Approximate values: calculated results with some random noise added.

For interstitial Ag diffusion in orthorhombic yttrium fluoride (q=+1), we find the approximate DFT-r2SCAN migration energy (E$_m$) parallel to [0 1 0] to be 0.81 eV.
Entry for a BeSe(110)/RbGeI$_3$(110) stack: approximate r²SCAN+rVV10 with HSE06 band edges valence band discontinuity ΔE$_v$ (positive if higher in BeSe) = about -1.63 eV.
For reference, the approximate DFT-HSE06 (+/-) defect level below the bottom of the conduction band for the complex formed by N on the O site and Be on the Ga site (N$_{O}$–Be$_{Ga}$) in β-gallium oxide (C2/m) (remark: Be_Ga–N_O(+1) is lower with its parts further apart) is about 1.97 eV.
System: iron in hexagonal close-packed cobalt at 500 K; functional: approximate DFT-r2SCAN; ΔG$_{seg}$ at grain boundaries: about -0.41 eV.
Applied to ScPt(110) deposited on Ga$_2$AsP(100) [zincblende (110)] (remark: this method failed a lab check: a barrier's change between two metals on one substrate), approximate r²SCAN+rVV10 with HSE06 band edges gives the n-type barrier height as about 0.70 eV.
The (2+/0) defect level below the bottom of the conduction band that approximate DFT-HSE06 assigns to Te on P's site next to Te on P's site in zinc-blende GaP (F-43m) (remark: the host may rearrange around Te_P–Te_P(0)) is 0.4 eV.
The approximate DFT-HSE06 number for the 3D migration barrier of Ru migration by the interstitial mechanism in GaAs (F-43m, zinc-blende, charge +2) (remark: At the highest saddle the closed shell isn't the lowest electronic state; If the spin changes on the way, to 2 unpaired electrons, the barrier in r2SCAN in the smaller cell could be as low as 1.29 eV; If the spin changes on the way, to 4 unpaired electrons, the barrier in r2SCAN in the smaller cell could be as low as 1.36 eV) is about 1.49 eV.
The approximate DFT-r2SCAN functional places the 3D migration barrier for V$_{Ta}$-mediated Re$_{Ta}$ diffusion in bcc tantalum at about 2.03 eV.
As for interstitial Br diffusion in garnet YAG (q=-1) (remark: In r2SCAN a form with the displaced host atom further from the guest, or the host further rearranged, lies up to 0.9 eV below the lowest compact form), the 3D migration barrier with approximate DFT-HSE06 comes out at 0.92 eV.
For a system consisting of a Σ3 twist (110) grain boundary in Cu with S in hole 1, the approximate DFT-r2SCAN segregation energy per defect is -0.90 eV.
Entry for interstitial N diffusion in magnesium oxide (q=+1, unpaired electrons: 2): approximate DFT-r2SCAN 3D migration barrier = 2.50 eV.
In this work, the interface segregation energy with respect to a bulk-like site in In$_{0.5}$Ga$_{0.5}$As for Sc in place of Al, Ga or In at the interface of In0.5Al0.5As on In0.5Ga0.5As(001) (1.44×10¹⁴ per cm²) at the approximate DFT-HSE06 level is about 0.0 eV.
We report the approximate DFT-HSE06 metastable (2+/+) defect level below the bottom of the conduction band for the complex formed by Ti on the Hf site and N on the O site (Ti$_{Hf}$–N$_{O}$) in monoclinic hafnium oxide (P2$_1$/c) as about 3.55 eV.
Method: approximate r²SCAN+rVV10 with HSE06 band edges; property: conduction band discontinuity ΔE$_c$ (positive if higher in BiVO$_4$); structure: a monoclinic BiVO$_4$(110)/Ho$_2$O$_2$Se(0001) stack (remark: 4f levels left out); value: about -2.38 eV.
With the approximate DFT-r2SCAN functional, the binding energy E$_b$ for (V$_{N}$-H$_{i}$)$^{••}$ from V$_{N}^{•}$ + H$_{i}^{•}$ (positive if bound) for a vacancy of N next to interstitial H in wurtzite AlN (P63mc) (remark: the atom fills the vacancy) works out to 1.4 eV.
Applied to a Σ13(510) grain boundary in Cu, second form, with its tight atom taken out, approximate DFT-r2SCAN gives the segregation energy per defect as about -1.69 eV.
Approximate DFT-HSE06 | the complex formed by the H interstitial and Y on the Ca site (H$_{i}$–Y$_{Ca}$) in fluorite calcium fluoride (remark: Y_Ca–H_i(+2) is lower with its parts further apart) | binding energy E$_b$ for (Y$_{Ca}$-H$_{i}$)$^{••}$ from Y$_{Ca}^{•}$ + H$_{i}^{•}$ (positive if bound) | about -0.16 eV
